{"formula": "cubic Zr4As3", "sg": "I-43d", "case": "(100)-oriented surface", "xc": "ML-DFT-PBEsol", "surface energy [J/m2]": 1.50}
{"formula": "orthorhombic Ho3Fe4Si4", "sg": "Immm", "case": "(011)-oriented surface", "xc": "ML-DFT (r2SCAN)", "surface energy [J/m2]": 1.68}
{"formula": "orthorhombic Y5InCoSb5", "sg": "Pnma", "case": "(210)-oriented surface", "xc": "ML-DFT (r2SCAN)", "surface energy [J/m2]": 0.87}
{"formula": "tetragonal Ti5Au2Al", "sg": "I4/mmm", "case": "(001)-oriented surface", "xc": "ML-DFT (r2SCAN)", "surface energy [J/m2]": 1.84}
{"formula": "orthorhombic CuMnPu2O8", "sg": "Cmmm", "case": "(100)-oriented surface", "xc": "ML-DFT (r2SCAN)", "surface energy [J/m2]": 0.66}
{"formula": "monoclinic CdTi(PO4)2", "sg": "C2/m", "case": "(111)-oriented surface", "xc": "ML-DFT (r2SCAN)", "surface energy [J/m2]": 0.67}
{"formula": "tetragonal HgGaInGeAs4", "sg": "P-42_1m", "case": "(001)-oriented surface", "xc": "ML-DFT (r2SCAN)", "surface energy [J/m2]": 0.52}
{"formula": "trigonal K2TiCl6", "sg": "P-3m1", "case": "(01-11)-oriented surface", "xc": "ML-DFT (r2SCAN)", "surface energy [J/m2]": 0.11}